- (121)-oriented O₁₈Te₄Tl₂U₃ surface (space group P-1, No. 2): an ML model of the study of adsorption in HSE06 (starting from r2SCAN's structures) E_ads of CO (HSE06) -0.1 eV